Surrogate-model predictions

{"formula": "SrPd2(110) [Fd-3m]/TaN(100) [Fm-3m] interface", "xc": "surrogate r²SCAN+rVV10", "work of separation W_sep [J/m2]": 1.91}
{"formula": "P63/mcm Zr5Al3C(10-10) on Cmcm ZrGe2(021)", "xc": "surrogate r²SCAN+rVV10", "work of separation W_sep [J/m2]": 2.86}
{"formula": "Ni5Ge3(100) [C2]/TiTc(110) [Pm-3m] interface", "xc": "surrogate r²SCAN+rVV10", "work of separation W_sep [J/m2]": 4.14}
{"formula": "YbIn(111) [Pm-3m]/Ho(10-10) [P63/mmc] interface", "xc": "surrogate r²SCAN+rVV10", "work of separation W_sep [J/m2]": 2.52}
{"formula": "Zr3Te(100) [I-4]/TaNi2(001) [I4/mmm] interface", "xc": "surrogate r²SCAN+rVV10", "work of separation W_sep [J/m2]": 3.45}
{"formula": "V3B2(100) [P4/mbm]/Pt(110) [Fm-3m] interface", "xc": "surrogate r²SCAN+rVV10", "work of separation W_sep [J/m2]": 6.19}
{"formula": "R-3m As(0001) on P63mc GaN(0001)B", "xc": "surrogate r²SCAN+rVV10", "remark": "this method failed a lab check: work of separation", "work of separation W_sep [J/m2]": 0.84}
{"formula": "VN(100) [Fm-3m]/NbIr(101) [P4/mmm] interface", "xc": "surrogate r²SCAN+rVV10", "work of separation W_sep [J/m2]": 3.29}
{"formula": "Sr3Ti2O7(001) [I4/mmm]/BaZnOS(010) [Cmcm] interface", "xc": "surrogate r²SCAN+rVV10", "work of separation W_sep [J/m2]": 0.38}
{"formula": "F-43m GaSb(110) on Pnnm OsSb2(010)", "xc": "surrogate r²SCAN+rVV10", "work of separation W_sep [J/m2]": 1.38}
{"formula": "Li2CeP2(10-11) [P-3m1]/SrCuAs(11-20) [P63/mmc] interface", "xc": "surrogate r²SCAN+rVV10", "work of separation W_sep [J/m2]": 1.3}
{"formula": "Pm-3m YAg(110) on I41md TaP(103)", "xc": "surrogate r²SCAN+rVV10", "work of separation W_sep [J/m2]": 2.5}
{"formula": "Ta2AlC(0001) [P63/mmc]/Hf5Si3(0001) [P63/mcm] interface", "xc": "surrogate r²SCAN+rVV10", "work of separation W_sep [J/m2]": 4.97}
{"formula": "LaSn3(100) [Pm-3m]/ThN(111) [Fm-3m] interface", "xc": "surrogate r²SCAN+rVV10", "work of separation W_sep [J/m2]": 2.47}
{"formula": "Rb2CaH4(001) [I4/mmm]/BaSnF6(10-10) [R-3] interface", "xc": "surrogate r²SCAN+rVV10", "work of separation W_sep [J/m2]": 0.26}
{"formula": "P4/mmm CuAu(110) on Fm-3m HoAs(100)", "xc": "surrogate r²SCAN+rVV10", "work of separation W_sep [J/m2]": 1.73}